Surrogate-model predictions for possibly hypothetical materials (not first-principles results).

Hg<sub>0.6875</sub>Cd<sub>0.3125</sub>S<sub>0.8125</sub>Se<sub>0.1875</sub>/In<sub>0.1875</sub>Al<sub>0.8125</sub>Sb interface, (001) orientation, at the in-plane lattice constant of GaAs<sub>0.5</sub>Sb<sub>0.5</sub> by ML-HSE06 with spin–orbit coupling (remark: this method failed a lab check) → electron barrier from the first layer into the second 1.3 eV
A15 Nb<sub>3</sub>Te(110) deposited on tetragonal MnO<sub>2</sub>(100) by ML-r2SCAN+rVV10 (remark: this method failed a lab check) → work of separation 5.1 J/m²
Y3B5S12 [Ia-3d] by ML-r²SCAN → electron effective mass 0.7 m_e
Pd<sub>3</sub>CoSe<sub>4</sub> [P1] by ML-r2SCAN+U → predicted band gap 0.0 eV
Ir5In7 [I4mm] by ML-r²SCAN → shear modulus 58 GPa
Be<sub>3</sub>As<sub>2</sub> [P-4m2], temp. 300 K by ML-r²SCAN → isotopically pure lattice thermal conductivity 17 W/(m K)
CuAg3Sn6Pd2 [Cmmm], (130) surface by ML-r²SCAN → work function 4.4 eV
BaCaAu<sub>3</sub> [Cmcm] by ML-revTPSS → formation energy -0.7 eV/atom